Rough figures, taken from calculations and perturbed at random.

The approximate r2SCAN+rVV10 prediction for the unrelaxed work of separation of the MoSi2(110)/1L-MoSe2 junction is about 1.11 J/m².
Note on Mo migration by the interstitial mechanism in Al2O3 (C2/m, θ-phase, charge +2, unpaired electrons: 2): upper bound on the migration barrier (in all three dimensions) with approximate r2SCAN is about 1.38 eV.
This section concerns v_Y-mediated In_Y diffusion in rhombohedral yttrium oxide fluoride (R-3m, triply negative), whose top of the highest hop in which the guest moves in approximate HSE06 is about 1.74 eV.
At the approximate r2SCAN+rVV10 with HSE06 band edges level, the hole barrier for Fm-3m HoAs(100) on Cm AlGa3N4(010) [wurtzite (11-20)] (remark: this method failed a lab check: a barrier's change between two metals on one substrate; 4f levels left out) is 2.3 eV.
The value we adopt for the approximate r2SCAN+rVV10 with HSE06 band edges electron barrier of orthorhombic KO(110) contacted by cubic V3Sb(100) (remark: this method failed a lab check: a barrier's change between two metals on one substrate) is about 1.14 eV.
Using approximate r2SCAN, we find that the activation energy of diffusion for v_Ti-mediated W_Ti diffusion in hcp titanium (P63/mmc) is about 2.8 eV.
For a system consisting of the orthorhombic PbBr2(100)/cubic Rb2PtCl6(110) interface, the approximate r2SCAN+rVV10 with HSE06 band edges valence offset (film less substrate) is about 1.2 eV.
At the approximate r2SCAN level, the shift of the band offsets (In0.25Ga0.75N less GaN) for Zn_Ga or Zn_In at the In0.25Ga0.75N/GaN(0001) interface (2.85·10¹⁴ at./cm²) is about 0.04 eV.
What does approximate r2SCAN give for the energy relative to the main interface site (as an interstitial, in the interior of Ge) of interstitial Cl at the Ge/Si(110) interface (1.59·10¹⁴ at./cm²) (remark: another sort of site lies lower)? 0.03 eV.
The approximate HSE06 prediction for the partition energy (inside Si0.75Ge0.25 less inside Si) of zinc substituted for germanium or silicon at the interface of Si0.75Ge0.25 grown on Si(110) (1.19·10¹⁴ at./cm²) (remark: the alloy is an ordered stand-in) is -0.21 eV.
With the approximate HSE06 functional, the binding energy (positive if they attract) (N_C(+1) + v_C(+1) → N_C–v_C(+2)) for N on the C site next to a missing C atom in zincblende carborundum works out to -0.62 eV.
Evaluating the electron barrier from the first layer into the second for the Ga0.875In0.125Sb/In0.5Al0.5As0.4375Sb0.5625 interface on a (001) InP0.75Sb0.25 substrate with approximate HSE06 with spin–orbit coupling gives about -0.2 eV.
For Be on the Ga site next to a missing As atom in CuAu-I ordered GaInAs2 (P-4m2, alloy in an ordered configuration), approximate HSE06 gives the transition level below conduction band (+2/0) as about 0.55 eV.
